Surrogate-model predictions

Within surrogate r2SCAN+rVV10, a film of Pnma YAlO3 (100) on P4_2/mnm GeO2 (100) is found to have a W_sep of 1.37 J/m2.

Within surrogate r2SCAN+rVV10, a film of Fm-3m Co (100) on Fm-3m TbAs (100) is found to have a W_sep of 2.47 J/m2.